Rough figures, taken from calculations and perturbed at random.

Within the approximate r²SCAN+rVV10 with HSE06 band edges approximation, the band offset VBM(TiS2) − VBM(MgTe) for a film of TiS2(0001) on MgTe(10-10) takes the value about 0.28 eV.
Note that the approximate r²SCAN+rVV10 with HSE06 band edges band offset VBM(TlAlF4) − VBM(C) for a film of TlAlF4(001) on cubic C(100) is about -0.59 eV.
For I4/mmm Rb2HgO2(001) on P21/c Ca3WO6(001), the approximate r²SCAN+rVV10 with HSE06 band edges band offset VBM(Rb2HgO2) − VBM(Ca3WO6) is about -0.45 eV.
Next is a film of AlP(100) on Pb2ZrTiO6(100) [perovskite (110)], where approximate r²SCAN+rVV10 with HSE06 band edges puts the band offset VBM(AlP) − VBM(Pb2ZrTiO6) at 1.0 eV.
Within the approximate r²SCAN+rVV10 with HSE06 band edges approximation, the band offset VBM(MoTe2) − VBM(LaYO3) for a film of hexagonal MoTe2(0001) on LaYO3(110) takes the value 0.95 eV.
With exchange and correlation described by approximate r²SCAN+rVV10 with HSE06 band edges, the band offset VBM(GaP) − VBM(SrTe) for a film of GaP(100) on SrTe(100) is about 0.0 eV.
Note on P42/mnm TiO2(100) on F-43m AlSb(110): band offset VBM(TiO2) − VBM(AlSb) with approximate r²SCAN+rVV10 with HSE06 band edges is -2.9 eV.
The approximate r²SCAN+rVV10 with HSE06 band edges number for the band offset VBM(AlInAs2) − VBM(NiFe2O4) of a film of AlInAs2(112) [zincblende (110)] on NiFe2O4(100) [spinel (110)] is about 0.9 eV.
Note on a film of BaZrN2(001) on LaCuOSe(102): band offset VBM(BaZrN2) − VBM(LaCuOSe) with approximate r²SCAN+rVV10 with HSE06 band edges is about 0.42 eV.
